compound; symmetry; system; theory; result
GaAs0.9375P0.0625/GaAs on GaAs(110); -; -; ML-HSE06 with spin–orbit coupling; predicted bandgap of GaAs 1.3 eV
VAu7; Fm-3m; (110) surface; ML-r2SCAN meta-GGA; scalar surface stress ½ Tr f (positive if tensile) 2.2 N/m